Provenance: each value below was estimated by a machine-learned model emulating the named method, and none was calculated or measured. Some random noise has been added.

Estimated relaxed work of separation (cost per unit area of detaching the film, with the impurity on the more favourable face) for TiN(001) deposited over a sheet density of 5.2e14 B atoms per cm² on FeSi-type CoSi(001) (remark: not checked against measurements) (ML-estimated r2SCAN): 1.70 J/m².
Next is the Pb(111)/V-ended V2AlC(0001) (211 MAX structure) boundary decorated with 9.6 atoms of H per square nanometre (remark: not checked against measurements), where ML-estimated r2SCAN puts the work of separation (relaxed separated slabs minus the joined interface, per unit area, with the impurity on its preferred side) at 0.9 J/m2.
Result for Sb(0001) bonded to Al2O3(100) (β-gallia structure) with F at a dose of 8.2e14 cm^-2 in between (remark: this method failed a lab check: a work of adhesion's change between two substrates), ML-estimated r2SCAN+rVV10 level, work of separation (relaxed separated slabs minus the joined interface, per unit area, with the impurity on its preferred side): about 0.3 J/m2.
We consider a layer of In(101) on a substrate of Sr-ended cubic perovskite-type SrVO3(001) with 13.7 atoms of H per square nanometre sandwiched between them (remark: not checked against measurements), for which the ML-estimated r2SCAN interfacial work of separation (both surfaces relaxed, impurity retained by the one that binds it more strongly) is about 0.1 J/m².
In this work, the work of separation for an interface holding H at a dose of 1.3e15 cm^-2 between W(110) and RhSi(001) (FeSi structure) (remark: not checked against measurements) at the ML-estimated r2SCAN level is about 1.48 J/m².
ML-estimated r2SCAN predicts the relaxed work of separation for Ag(001) deposited over O at 4.6 atoms per nm² on PdCoO2(01-12) (delafossite structure) (remark: not checked against measurements) to be 1.0 J/m².
